Output of a DFT surrogate.

[ML-r²SCAN+U] CrPdO₄ (P2₁/m): formation enthalpy = -1.22 eV/atom